Machine-learning estimates, not calculations

Q: What does ML-predicted r2SCAN+rVV10 give for Cu₂ZnSiTe₄ (001) on a CuGaO₂ (011̄2) substrate?
A: The work of separation is 0.65 J/m².

Task: estimate the ML-predicted r2SCAN+rVV10 result for Gd₂BiO₂ (001) on a ZnAs₂ (100) substrate (remark: this method failed a lab check: work of separation).
Answer: work of separation 1.44 J/m²

Q: What does ML-predicted r2SCAN+rVV10 give for HfSiS (001) on a Zr₃Si (100) substrate?
A: The work of separation is 1.81 J/m².

Task: estimate the ML-predicted r2SCAN+rVV10 result for VTc (100) on a BaPd (010) substrate.
Answer: work of separation 1.8 J/m²

Q: What does ML-predicted r2SCAN+rVV10 give for MgTe (101̄0) on a Tm₂O₂S (011̄1) substrate?
A: The work of separation is 0.64 J/m².

Task: estimate the ML-predicted r2SCAN+rVV10 result for In(101) on BaO-ended BaTiO3(001) (cubic perovskite structure) (remark: this method failed a lab check: a work of adhesion's change between two substrates).
Answer: work of separation 0.49 J/m²

Task: estimate the ML-predicted r2SCAN+rVV10 result for Pd₄S (001) on a SrO₂ (001) substrate (remark: this method failed a lab check: work of separation).
Answer: work of separation 1.13 J/m²

Q: What does ML-predicted r2SCAN+rVV10 give for P42/mnm CoGa3(100) on P6/mmm YSi2(10-10)?
A: The work of separation is 2.4 J/m².

Task: estimate the ML-predicted r2SCAN+rVV10 result for Ag (001) on LaGaO₃ (100) (remark: this method failed a lab check: a work of adhesion's change between two substrates).
Answer: work of separation 0.92 J/m²

Task: estimate the ML-predicted r2SCAN+rVV10 result for Y₃Ge₄ (001) on an Y₄C₅ (100) substrate.
Answer: work of separation 1.34 J/m²

Task: estimate the ML-predicted r2SCAN+rVV10 result for P6/mmm NdGa2(0001) on Cmcm TiSi2(010).
Answer: work of separation 3.14 J/m²

Task: estimate the ML-predicted r2SCAN+rVV10 result for TaGe₂ (0001) on a Pd (111) substrate.
Answer: work of separation 4.14 J/m²

Task: estimate the ML-predicted r2SCAN+rVV10 result for SrTe (100) on a Li₂AgSb (100) substrate.
Answer: work of separation 0.87 J/m²

Task: estimate the ML-predicted r2SCAN+rVV10 result for Fe (111) on a MgO₂H₂ (0001) substrate (remark: this method failed a lab check: work of separation).
Answer: work of separation 0.45 J/m²

Q: What does ML-predicted r2SCAN+rVV10 give for MgAu (110) on a Cu₂CdSnTe₄ (001) substrate (remark: this method failed a lab check: work of separation)?
A: The work of separation is 0.85 J/m².

Q: What does ML-predicted r2SCAN+rVV10 give for Pd(001) on OsB2(210) (ruthenium diboride structure) (remark: this method has passed no lab check, and failed one on pairs that react)?
A: The work of separation is 3.74 J/m².

Q: What does ML-predicted r2SCAN+rVV10 give for P-3m1 MgBe2N2(0001) on P-3m1 Ba5Nb4O15(0001)?
A: The work of separation is 0.87 J/m².

Task: estimate the ML-predicted r2SCAN+rVV10 result for Pm-3m MgAu(110) on I4/mmm MoSi2(110).
Answer: work of separation 2.25 J/m²

Task: estimate the ML-predicted r2SCAN+rVV10 result for α-W (110) on a LaLuO₃ (100) substrate (remark: this method failed a lab check: work of separation).
Answer: work of separation 1.96 J/m²

Q: What does ML-predicted r2SCAN+rVV10 give for PdGa (100) on a tetragonal HfO₂ (001) substrate (remark: this method failed a lab check: work of separation)?
A: The work of separation is 1.02 J/m².

Q: What does ML-predicted r2SCAN+rVV10 give for Na (110) on RuB₂ (210) (remark: this method has passed no lab check, and failed one on pairs that react)?
A: The work of separation is 1.76 J/m².

Q: What does ML-predicted r2SCAN+rVV10 give for CuS₂ (100) on a SrHfO₃ (101) substrate (remark: this method failed a lab check: work of separation)?
A: The work of separation is 0.79 J/m².

Q: What does ML-predicted r2SCAN+rVV10 give for Pnma TiB(210) on P63mc BeO(11-20) (remark: this method failed a lab check: work of separation)?
A: The work of separation is 1.79 J/m².

Q: What does ML-predicted r2SCAN+rVV10 give for Al (100) on an YPO₄ (110) substrate (remark: this method failed a lab check: work of separation)?
A: The work of separation is 0.58 J/m².